Surrogate-model predictions

According to surrogate r²SCAN+rVV10, Sr(001) on IrO₂(101) (rutile type) (remark: this method has passed no lab check, and failed one on pairs that react) has a work of separation of 2.9 J/m^2.
At the surrogate r²SCAN+rVV10 level, the tetragonal PbTiO₃(100)/rhombohedral NaInSe₂(101̄4) interface shows a work of separation of 1.12 J/m^2.
According to surrogate r²SCAN+rVV10, P63/mmc Ru(10-11) on Pnma GaO2H(100) (remark: this method failed a lab check: work of separation) has a work of separation of 0.98 J/m^2.
At the surrogate r²SCAN+rVV10 level, the tetragonal Ti₂N(210)/orthorhombic Ti₃B₄(001) interface shows a work of separation of 3.23 J/m^2.
At the surrogate r²SCAN+rVV10 level, Imma BaAg2(011) on I4/mmm Ca2ZnN2(001) (remark: this method failed a lab check: work of separation) shows a work of separation of 0.66 J/m^2.
At the surrogate r²SCAN+rVV10 level, Pm-3m Ti3AlC(100) on Fm-3m CdO(100) (remark: this method failed a lab check: work of separation) shows a work of separation of 2.67 J/m^2.
According to surrogate r²SCAN+rVV10, the α-Al(100)/orthorhombic Pd₃S(001) interface has a work of separation of 3.36 J/m^2.
At the surrogate r²SCAN+rVV10 level, the hexagonal Tm(0001)/hexagonal LiPd(101̄1) interface shows a work of separation of 2.61 J/m^2.
At the surrogate r²SCAN+rVV10 level, the CuAu-type NbIr(110)/cubic BaSnO₃(110) interface (remark: this method failed a lab check: work of separation) shows a work of separation of 2.84 J/m^2.
According to surrogate r²SCAN+rVV10, the tetragonal MnGa(001)/cubic Laves phase MgCu₂(111) interface has a work of separation of 3.04 J/m^2.
According to surrogate r²SCAN+rVV10, the perovskite KTaO₃(110)/cubic CaF₂(110) interface has a work of separation of 1.14 J/m^2.
At the surrogate r²SCAN+rVV10 level, the tetragonal Mo₂N(101)/cubic RbF(100) interface (remark: this method failed a lab check: work of separation) shows a work of separation of 0.79 J/m^2.
At the surrogate r²SCAN+rVV10 level, the orthorhombic BaZnOS(010)/C54 RuAl₂(001) interface shows a work of separation of 0.9 J/m^2.
According to surrogate r²SCAN+rVV10, the face-centered cubic Pd(100)/tetragonal VNi₃(001) interface has a work of separation of 5.18 J/m^2.
At the surrogate r²SCAN+rVV10 level, the tetragonal CuAu(101)/cubic YH₂(111) interface shows a work of separation of 2.07 J/m^2.
According to surrogate r²SCAN+rVV10, Ga(010) on InTaO₄(010) (wolframite type) (remark: this method failed a lab check: a work of adhesion's change between two substrates) has a work of separation of 1.31 J/m^2.